# Output of a DFT surrogate for known or invented materials (not calculations)

1. Mg3Ba on an a-SiO2 substrate: ML-DFT-r2SCAN (remark: a learned potential made the glass) W_sep (unrelaxed) 1.91 J m-2
2. AlNb on an a-Al2O3 substrate: ML-DFT-r2SCAN (remark: a learned potential made the glass) W_sep (unrelaxed) 1.69 J m-2
3. Ba3Al on an a-Al2O3 substrate, with 2 O/nm² at the interface: ML-DFT-r2SCAN (remark: a learned potential made the glass) W_sep (unrelaxed) 2.42 J m-2
4. niobium trialuminide on an a-Al2O3 substrate, with 4.5 O/nm² at the interface: ML-DFT-r2SCAN (remark: a learned potential made the glass) W_sep (unrelaxed) 2.15 J m-2